{"compound": "R-3m Ca2PI(0001) on Ia-3 AgSbF6(100)", "method": "ML-r²SCAN+rVV10 with HSE06 band edges", "barrier height for electrons going from the substrate to the film [eV]": 1.56}
{"compound": "Cs3LiMnFeBr6Cl3", "space_group": "Cc", "method": "ML-r²SCAN+U+rVV10", "splitting between the top valence band and the next same-spin band [eV]": 0.060}
{"compound": "orthorhombic FeAs₂", "space_group": "Fmmm, #69", "method": "ML-DFT-r2SCAN", "ε″ (interband, 1.5 eV)": 18.7}
{"compound": "Zr2IrZn", "space_group": "Amm2", "method": "ML-DFT-r2SCAN", "spin polarization of the current [%]": 5}
{"compound": "orthorhombic Hf₂ZrIr₆Rh₇", "space_group": "Immm, #71", "method": "ML-DFT-r2SCAN", "ε″ (interband, 0.5 eV)": 133}
{"compound": "orthorhombic SrLaAgSe₃", "space_group": "Cmcm, #63", "system": "(130) surface plane", "method": "ML-r²SCAN+rVV10", "mean tensile surface stress (τ11 + τ22)/2 [N/m]": 0.65}
{"compound": "Pd₃S(110)/TiN(100) interface", "method": "ML-r²SCAN+rVV10", "Φ(film) − Φ(substrate) [eV]": 2.25}
{"compound": "orthorhombic HfMg₅V₄N₇", "space_group": "Imm2, #44", "method": "ML-DFT-r2SCAN", "reflectivity at 450 nm [%]": 38.6}
{"compound": "orthorhombic CaGe₂", "space_group": "Pnma, #62", "system": "(100) surface plane, from the bulk band edges", "method": "ML-DFT-HSE06", "EA [eV]": 2.62}
{"compound": "tetragonal AgAs₄F₁₃", "space_group": "I4̄, #82", "method": "ML-DFT-r2SCAN", "predicted band-gap deformation potential dE_g/d ln V [eV]": 0.51}
{"compound": "Sc3Rh2Ir", "space_group": "P4/mmm", "method": "ML-DFT-r2SCAN", "elastic constant C44 [GPa]": 67.8}
{"compound": "VRh", "space_group": "P-6m2", "method": "ML-DFT-r2SCAN", "elastic constant C11 [GPa]": 412}